Q: What does ML-r2SCAN+D3 give for SiAsSbSe glass (atomic ratio Si:As:Sb:Se = 16:7:9:68) (remark: a learned potential made the glass)?
A: The predicted bandgap without tail states is 1.87 eV.

Task: estimate the ML-HSE result for Si–Ti–O–N glass (28 at.% Si, 7.5 at.% Ti, 51.6 at.% O and 12.9 at.% N) (remark: a learned potential made the glass).
Answer: predicted band gap E_g including band-tail states 3.28 eV

Q: What does ML-r2SCAN+D3 give for amorphous As42Ge20Ga9S29 (remark: a learned potential made the glass)?
A: The predicted bandgap without tail states is 1.50 eV.

Q: What does ML-HSE give for Ge–Ti–Al–O–N glass (29.6 at.% Ge, 3.2 at.% Ti, 2.5 at.% Al, 55.7 at.% O and 9.1 at.% N) (remark: a learned potential made the glass)?
A: The predicted band gap E_g including band-tail states is 3.76 eV.

Task: estimate the ML-r2SCAN+D3 result for GaGeAsS glass (atomic ratio Ga:Ge:As:S = 21:13:14:52) (remark: a learned potential made the glass).
Answer: predicted bandgap without tail states 1.98 eV

Q: What does ML-HSE give for AlGaAsTeSe glass (atomic ratio Al:Ga:As:Te:Se = 15:8:32:21:24) (remark: a learned potential made the glass)?
A: The predicted bandgap without tail states is 1.87 eV.

Task: estimate the ML-r²SCAN result for amorphous Si66Al28La6 oxide (remark: a learned potential made the glass).
Answer: predicted band gap E_g including band-tail states 4.40 eV

Task: estimate the ML-HSE result for amorphous Si53Sr38Y9 oxide (remark: a learned potential made the glass).
Answer: predicted band gap E_g including band-tail states 5.43 eV